Neural-network predictions

With ML-r²SCAN, we obtain for RhPdAl4 in C2/m an imaginary part of the interband dielectric function at 2 eV of 21.3.
With ML-r²SCAN, we obtain for Ba3CaLaIn7Ag3Sn6 in I4mm an imaginary part of the interband dielectric function at 2 eV of 21.4.
Calculations on SrNi2As2 in I4/mmm with ML-r²SCAN yield an imaginary part of the interband dielectric function at 2 eV of 7.9.
Calculations on Ca5Ag in Cmmm with ML-r²SCAN yield an imaginary part of the interband dielectric function at 2 eV of 4.13.
With ML-r²SCAN, we obtain for Y4MnSn8 in Pmm2 an imaginary part of the interband dielectric function at 2 eV of 19.6.
With ML-r²SCAN, we obtain for Pt5O2 in Aea2 an imaginary part of the interband dielectric function at 2 eV of 17.8.
With ML-r²SCAN, we obtain for Ti2VRh in P4/mmm an imaginary part of the interband dielectric function at 2 eV of 23.3.
With ML-r²SCAN, we obtain for Yb3Sn5 in Cmcm an imaginary part of the interband dielectric function at 2 eV of 27.5.
With ML-r²SCAN, we obtain for Sr2Pd4Ge3As in P4/nmm an imaginary part of the interband dielectric function at 2 eV of 9.4.
Calculations on La2ScZrRh2 in Ibam with ML-r²SCAN yield an imaginary part of the interband dielectric function at 2 eV of 17.8.
With ML-r²SCAN, we obtain for Nb4ZnC2 in Cmcm an imaginary part of the interband dielectric function at 2 eV of 21.2.
With ML-r²SCAN, we obtain for NiPd12Pt2Au4 in P-1 an imaginary part of the interband dielectric function at 2 eV of 17.8.